Within ML-HSE06, glassy Si–Y–Ti–O (15.5 at.% Si, 10.9 at.% Y, 8.8 at.% Ti and 64.9 at.% O) (remark: a learned potential made the glass) is found to have a predicted band gap E_g including band-tail states of 4.62 eV.
glassy SnAsS (atomic ratio Sn:As:S = 11:23:66) was studied in ML-HSE06 (remark: a learned potential made the glass), where its predicted electronic gap not counting tail states equals 2.41 eV.
Within ML-r2SCAN, glassy Si–Y–Ta–O (24.5 at.% Si, 8.6 at.% Y, 1.4 at.% Ta and 65.5 at.% O) (remark: a learned potential made the glass) is found to have a predicted band gap E_g including band-tail states of 4.55 eV.
glassy Ge–Al–Sc–O–N (17.1 at.% Ge, 11.6 at.% Al, 10.1 at.% Sc, 50.2 at.% O and 11 at.% N) was studied in ML-HSE06 (remark: a learned potential made the glass), where its predicted band gap E_g including band-tail states equals 4.09 eV.